Within ML-r²SCAN, the (101) surface of MgMn2Nb2O11 (P2_1/m, monoclinic) is found to have a γ_surf of 0.59 J m-2.
Within ML-r2SCAN+rVV10, Cu3As (P6_3/mmc, hexagonal) is found to have a bare plasma frequency ω_pl of 5.19 eV.
amorphous GaGeSiAsS (atomic ratio Ga:Ge:Si:As:S = 4:47:9:5:35) was studied in ML-HSE06 (remark: a learned potential made the glass), where its predicted band gap E_g excluding band-tail states equals 1.80 eV.
amorphous Si–Sr–O–N (34.8 at.% Si, 2.2 at.% Sr, 45.4 at.% O and 17.6 at.% N) was studied in an ML model of a learned potential, where its dens. equals 2.64 g/cm3.